monoclinic Cr-Pd-Pt compound Cr4Pd3Pt2 (space group P2_1/m) by ML-r²SCAN => resistivity scaling figure of merit ρλ for the best axis 14 ×10⁻¹⁶ Ω m²
CrSi2Al8 (space group I4/mcm) by ML-r²SCAN => resistivity scaling figure of merit ρλ for the best axis 14 ×10⁻¹⁶ Ω m²
Pd6AuY2 (space group Fmmm) by ML-r²SCAN => resistivity scaling figure of merit ρλ for the best axis 15 ×10⁻¹⁶ Ω m²
tetragonal Hf-Ag-Zn compound HfAg5Zn4 (space group P4/mmm) by ML-r²SCAN => resistivity scaling figure of merit ρλ for the best axis 9 ×10⁻¹⁶ Ω m²
rhombohedral lanthanum magnesium copper silicide (LaMg2Cu2Si2) (space group R-3m) by ML-r²SCAN => resistivity scaling figure of merit ρλ for the best axis 19 ×10⁻¹⁶ Ω m²
ZrTi3Ni3Mo (space group P63/mmc) by ML-r²SCAN => resistivity scaling figure of merit ρλ for the best axis 12 ×10⁻¹⁶ Ω m²
La2Cu2Zn15 (space group R-3m) by ML-r²SCAN => resistivity scaling figure of merit ρλ for the best axis 17 ×10⁻¹⁶ Ω m²
hexagonal beryllium zinc carbide (Be2ZnC) (space group P6_3/mmc) by ML-r²SCAN => resistivity scaling figure of merit ρλ for the best axis 15 ×10⁻¹⁶ Ω m²
trigonal zirconium manganese silicide (Zr2Mn12Si7) (space group P-3) by ML-r²SCAN => resistivity scaling figure of merit ρλ for the best axis 25 ×10⁻¹⁶ Ω m²
rhombohedral Sn-Rh-Pt compound SnRh3Pt6 (space group R3) by ML-r²SCAN => resistivity scaling figure of merit ρλ for the best axis 10 ×10⁻¹⁶ Ω m²
Au4AlSn (space group Cmmm) by ML-r²SCAN => resistivity scaling figure of merit ρλ for the best axis 11 ×10⁻¹⁶ Ω m²
ScV2GeIr6W2 (space group Ama2) by ML-r²SCAN => resistivity scaling figure of merit ρλ for the best axis 15 ×10⁻¹⁶ Ω m²
tetragonal Al1 Ga4 Ge2 In8 Mg5 (space group I4/m) by ML-r²SCAN => resistivity scaling figure of merit ρλ for the best axis 13 ×10⁻¹⁶ Ω m²
Cu4Sn3Ge (space group P-6m2) by ML-r²SCAN => resistivity scaling figure of merit ρλ for the best axis 9 ×10⁻¹⁶ Ω m²
orthorhombic Eu5 O7 Se6 V3 (space group Pmmn) by ML-r²SCAN => resistivity scaling figure of merit ρλ for the best axis 57 ×10⁻¹⁶ Ω m²
tetragonal Zr-Mn-Ru compound Zr3Mn2Ru (space group P4/mmm) by ML-r²SCAN => resistivity scaling figure of merit ρλ for the best axis 11 ×10⁻¹⁶ Ω m²
tetragonal Zr-Ni-Pd-Ir compound ZrNiPdIr5 (space group I4mm) by ML-r²SCAN => resistivity scaling figure of merit ρλ for the best axis 8 ×10⁻¹⁶ Ω m²
triclinic Nb-Rh-Ga compound Nb2Rh9Ga (space group P-1) by ML-r²SCAN => resistivity scaling figure of merit ρλ for the best axis 11 ×10⁻¹⁶ Ω m²
tetragonal Ca-Ni-Ag-Rh compound Ca8Ni3Ag4Rh (space group P4_2/mmc) by ML-r²SCAN => resistivity scaling figure of merit ρλ for the best axis 18 ×10⁻¹⁶ Ω m²
orthorhombic Ni-Mn-Cu compound NiMnCu3 (space group Cmcm) by ML-r²SCAN => resistivity scaling figure of merit ρλ for the best axis 10 ×10⁻¹⁶ Ω m²
tetragonal Y-Rh-Mg compound YRh2Mg (space group P4/mmm) by ML-r²SCAN => resistivity scaling figure of merit ρλ for the best axis 13 ×10⁻¹⁶ Ω m²
rhombohedral potassium europium silver bromide (KEu14Ag3Br41) (space group R3m) by ML-r2SCAN+rVV10 => resistivity scaling figure of merit ρλ for the best axis 150 ×10⁻¹⁶ Ω m²
tetragonal Sr-Au-In-Al compound Sr2Au4In2Al (space group I4/mmm) by ML-r²SCAN => resistivity scaling figure of merit ρλ for the best axis 13 ×10⁻¹⁶ Ω m²
NbV2Al2 (space group C2/m) by ML-r²SCAN => resistivity scaling figure of merit ρλ for the best axis 13 ×10⁻¹⁶ Ω m²
orthorhombic As1 Ir6 V1 (space group Pmm2) by ML-r²SCAN => resistivity scaling figure of merit ρλ for the best axis 11 ×10⁻¹⁶ Ω m²
tetragonal barium silver gallium germanide (Ba2AgGa4Ge3) (space group P-4m2) by ML-r²SCAN => resistivity scaling figure of merit ρλ for the best axis 18 ×10⁻¹⁶ Ω m²
tetragonal Sr-Ru-Nb compound SrRuNb6 (space group P4/mmm) by ML-r²SCAN => resistivity scaling figure of merit ρλ for the best axis 11 ×10⁻¹⁶ Ω m²
orthorhombic Al10 Ca4 Mg3 Pt3 Rh7 (space group Cmmm) by ML-r²SCAN => resistivity scaling figure of merit ρλ for the best axis 16 ×10⁻¹⁶ Ω m²
orthorhombic Ga1 Pd1 Pt2 Sc2 Sr3 (space group Amm2) by ML-r²SCAN => resistivity scaling figure of merit ρλ for the best axis 17 ×10⁻¹⁶ Ω m²
orthorhombic P1 S3 Sb3 Y8 (space group Ima2) by ML-r2SCAN+rVV10 => resistivity scaling figure of merit ρλ for the best axis 26 ×10⁻¹⁶ Ω m²
Sr15Mg5Cu16Pt24 (space group P42/mnm) by ML-r²SCAN => resistivity scaling figure of merit ρλ for the best axis 27 ×10⁻¹⁶ Ω m²
monoclinic Np4 Sb3 Se1 (space group Pm) by ML-r2SCAN+rVV10 => resistivity scaling figure of merit ρλ for the best axis 44 ×10⁻¹⁶ Ω m²